Machine-learning estimates, not calculations

Task: estimate the ML-r²SCAN+rVV10 result for P63/mcm Hf5Si3(10-10) on Pm-3m RuAl(110).
Answer: work of separation per unit area 4.6 J m-2

Task: estimate the ML-r²SCAN+rVV10 result for a film of orthorhombic ZnSb(010) on half-Heusler LiAlSi(110).
Answer: work of separation per unit area 1.2 J m-2